Machine-learning estimates, not calculations

Calculations on a ZrRh$_3$ (100)/SrPd$_2$ (100) stack with surrogate r²SCAN+rVV10 yield a work of separation (WoS) of 3.24 J/m^2.
Calculations on N-terminated tungsten carbide-structured TaN (0001) covered by V (110) with surrogate r²SCAN+rVV10 (remark: this method has passed no lab check, and failed one on pairs that react) yield an interfacial cleavage energy of 7.01 J/m^2.
With surrogate r²SCAN+rVV10, we obtain for Mg(0001) on Ta-ended Ta2B(001) (CuAl2 structure) (remark: this method has passed no lab check, and failed one on pairs that react) an interfacial cleavage energy of 2.44 J/m^2.
With surrogate r²SCAN+rVV10, we obtain for Ga(010) on B-ended ScB2(0001) (aluminium diboride structure) (remark: this method has passed no lab check, and failed one on pairs that react) an interfacial cleavage energy of 3.13 J/m^2.
With surrogate r²SCAN+rVV10, we obtain for a Sr$_3$V$_2$O$_8$ (01$\bar{1}$2)/BeO (11$\bar{2}$0) stack a work of separation (WoS) of 0.78 J/m^2.
With surrogate r²SCAN+rVV10, we obtain for a Hf (10$\bar{1}$0)/MnPd (110) stack a work of separation (WoS) of 3.84 J/m^2.
With surrogate r²SCAN+rVV10, we obtain for Im-3m Ta(100) on F-43m GaN(110) (remark: this method failed a lab check: work of separation) a work of separation (WoS) of 3.06 J/m^2.
Calculations on a ScSb (100)/Sr (10$\bar{1}$1) stack with surrogate r²SCAN+rVV10 yield a work of separation (WoS) of 1.19 J/m^2.
Calculations on a Hf$_2$S (0001)/NbSb$_2$ (10$\bar{1}$) stack with surrogate r²SCAN+rVV10 yield a work of separation (WoS) of 2.67 J/m^2.
Calculations on a MgAg (100)/AcCl$_3$ (10$\bar{1}$0) stack with surrogate r²SCAN+rVV10 (remark: this method failed a lab check: work of separation) yield a work of separation (WoS) of 0.28 J/m^2.
Calculations on an In (101)/NbB$_2$ (0001) stack with surrogate r²SCAN+rVV10 yield a work of separation (WoS) of 3.35 J/m^2.
With surrogate r²SCAN+rVV10, we obtain for a RuO$_2$ (110)/NbRu (101) stack a work of separation (WoS) of 4.31 J/m^2.